{"formula": "double-layer VTe2Br2", "xc": "ML-r2SCAN+rVV10", "remark": "this method failed a lab check", "separation energy per unit area [J/m2]": 0.240}
{"formula": "bilayer MnPS3", "xc": "ML-r2SCAN+rVV10", "remark": "this method failed a lab check", "separation energy per unit area [J/m2]": 0.247}
{"formula": "double-layer Ta4Co2PdSe12", "xc": "ML-r2SCAN+rVV10", "remark": "this method failed a lab check", "separation energy per unit area [J/m2]": 0.340}
{"formula": "double-layer Sr2CuS2Br2", "xc": "ML-r2SCAN+rVV10", "remark": "this method failed a lab check", "separation energy per unit area [J/m2]": 0.280}
{"formula": "double-layer LiNH3I", "xc": "ML-r2SCAN+rVV10", "remark": "this method failed a lab check", "separation energy per unit area [J/m2]": 0.272}
{"formula": "bilayer MgCdAsCl", "xc": "ML-r2SCAN+rVV10", "remark": "this method failed a lab check", "separation energy per unit area [J/m2]": 0.270}
{"formula": "bilayer NbOsS4", "xc": "ML-r2SCAN+rVV10", "remark": "this method failed a lab check", "separation energy per unit area [J/m2]": 0.370}
{"formula": "double-layer YSe3", "xc": "ML-r2SCAN+rVV10", "remark": "this method failed a lab check", "separation energy per unit area [J/m2]": 0.372}